Approximate values from a learned model for real and hypothetical materials.

Pt (111)/berlinite-structured AlPO4 (10−12) was studied in ML-r2SCAN+rVV10 with HSE06 band edges, where its Schottky barrier Φn equals 3.72 eV.
Within ML-r2SCAN+rVV10, a film of MgSe2 (110) on BeSe (110) (remark: this method failed a lab check) is found to have an interfacial work of separation of 0.48 J/m^2.